Estimated by a model fitted to DFT

Within surrogate r2SCAN+rVV10, the Pt3Sn(111)/Ti-terminated tetragonal perovskite-structured PbTiO3(100) interface (remark: this method failed a lab check: a work of adhesion's change between two substrates) is found to have a work of interfacial separation per unit area of 1.1 J m-2.

Im-3m W(111) on Fm-3m Co(100) was studied in surrogate r2SCAN+rVV10, where its interface separation energy equals 5.03 J m-2.

Pnma HfSi(210) on P63/mmc AlTi4N3(0001) was studied in surrogate r2SCAN+rVV10, where its interface separation energy equals 3.93 J m-2.

hexagonal CdS(0001)A on top of MgO2H2(0001) was studied in surrogate r2SCAN+rVV10, where its interface separation energy equals 0.27 J m-2.

Within surrogate r2SCAN+rVV10, NiSi2(111) on top of RbCl(100) (remark: this method failed a lab check: work of separation) is found to have an interface separation energy of 0.31 J m-2.

Within surrogate r2SCAN+rVV10, Cs2PbCl6(100) on top of SiO2(001) (P4_12_12) is found to have an interface separation energy of 1.27 J m-2.

Within surrogate r2SCAN+rVV10, MnSb(10-10) on top of c-BN(110) (remark: this method failed a lab check: work of separation) is found to have an interface separation energy of 0.38 J m-2.

K2PtS2(011) on top of cubic CsPbBr3(100) was studied in surrogate r2SCAN+rVV10, where its interface separation energy equals 0.44 J m-2.